Approximate values from a learned model for materials that may not exist (not first-principles results)

According to ML-r2SCAN+rVV10, amorphous In70Ga19Ge8Zn3 oxide (remark: a learned potential made the glass) has a density of 6.41 g/cm³.